Estimates for ideal, clean interfaces

| Formula | Theory | Remark | Ideal work of separation [J/m²] |
|---|---|---|---|
| NbTe4(110)/ZnV2O6(001) stack | ML-estimated r2SCAN+rVV10 | this method failed a lab check: work of separation | 0.25 |
| Pm-3m NiAl(110) on Im-3m Nb(110) | ML-estimated r2SCAN+rVV10 | - | 3.93 |